Learned estimates of DFT results for possibly hypothetical materials (not calculations)

Cu6Au5Zn (space group Immm) by ML-r²SCAN → plasma energy ħω_p 7.83 eV
Y2Pd3Ge5 (space group Ibam) by ML-r²SCAN → plasma energy ħω_p 3.23 eV